## MgLaZn2Si2 (P-3m1)
ML-r2SCAN results
average sound velocity: 3.35 km s⁻¹

## SrMoPtAl (Cmc21)
ML-r2SCAN results
average sound velocity: 2.46 km s⁻¹

## MgPt7Ge2 (I4/mmm)
ML-r2SCAN results
average sound velocity: 2.23 km s⁻¹

## C6Na6N2O3 (P-1)
ML-r2SCAN+rVV10 results
average sound velocity: 3.34 km s⁻¹

## Zr4Bi2GeTe (P2/m)
ML-r2SCAN+rVV10 results
average sound velocity: 2.74 km s⁻¹

## PdCrF6 (P-1)
ML-r2SCAN results
average sound velocity: 2.92 km s⁻¹

## CuAl2O4 (P1)
ML-r2SCAN results
average sound velocity: 4.92 km s⁻¹

## Rh3PdAu4 (P4/mmm)
ML-r2SCAN results
average sound velocity: 1.97 km s⁻¹

## Ti3Sn8P14 (P21/c)
ML-r2SCAN results
average sound velocity: 3.00 km s⁻¹

## La6Ag5Au (Cmmm)
ML-r2SCAN results
average sound velocity: 1.69 km s⁻¹

## La2GePo (R-3m)
ML-r2SCAN+rVV10 results
average sound velocity: 2.40 km s⁻¹

## Mg5Y2Ga2 (C2/m)
ML-r2SCAN results
average sound velocity: 3.25 km s⁻¹

## Ta2RhPt6 (C2/m)
ML-r2SCAN results
average sound velocity: 2.57 km s⁻¹

## Sr3Zn2Ga2 (Immm)
ML-r2SCAN results
average sound velocity: 2.24 km s⁻¹

## Sr2YGaS5 (Cmc21)
ML-r2SCAN results
average sound velocity: 3.00 km s⁻¹

## Sr2Ti9Zn3Ag3Au (Fmm2)
ML-r2SCAN results
average sound velocity: 2.67 km s⁻¹

## ScTiSnN (P-3m1)
ML-r2SCAN results
average sound velocity: 4.23 km s⁻¹

## Ba3Pt4O11 (P-1)
ML-r2SCAN results
average sound velocity: 2.44 km s⁻¹

## Ca12Zr2Bi4Te2N5 (Im-3m)
ML-r2SCAN+rVV10 results
average sound velocity: 3.19 km s⁻¹

## La2SnGa2 (P42/n)
ML-r2SCAN results
average sound velocity: 2.52 km s⁻¹

## Ca4PNTe (Cmcm)
ML-r2SCAN results
average sound velocity: 3.83 km s⁻¹

## Rh2Be (Pnma)
ML-r2SCAN results
average sound velocity: 3.40 km s⁻¹

## Sr2F3 (Imm2)
ML-r2SCAN results
average sound velocity: 2.75 km s⁻¹

## Ag2SeS4 (C2/m)
ML-r2SCAN results
average sound velocity: 1.95 km s⁻¹

## Cu3Sn2Te5As2 (P-1)
ML-r2SCAN results
average sound velocity: 1.88 km s⁻¹

## SrAuSn2Ge (I4mm)
ML-r2SCAN results
average sound velocity: 1.79 km s⁻¹

## TbNiBi (F-43m)
ML-r2SCAN results
average sound velocity: 2.55 km s⁻¹

## Cu2Ta2O7 (I-4)
ML-r2SCAN+U results
average sound velocity: 3.44 km s⁻¹

## Sc2Ti3PdO6 (P21/c)
ML-r2SCAN+U results
average sound velocity: 4.32 km s⁻¹

## Y8InGa2 (F-43m)
ML-r2SCAN results
average sound velocity: 2.38 km s⁻¹

## Sc7Al3ZnNi5 (Imm2)
ML-r2SCAN results
average sound velocity: 3.42 km s⁻¹

## N14H6Rb2O18Dy2 (P-1)
ML-r2SCAN+rVV10 results
average sound velocity: 2.24 km s⁻¹